Output of a DFT surrogate for known or invented materials.

According to ML-DFT-HSE06, BiAgTlF₆ (Cmmm) has a predicted minimum direct band gap of 2.46 eV. At the ML-DFT-HSE06 level, TcCaOI₂ (Pmc2₁) shows a predicted minimum direct band gap of 2.08 eV.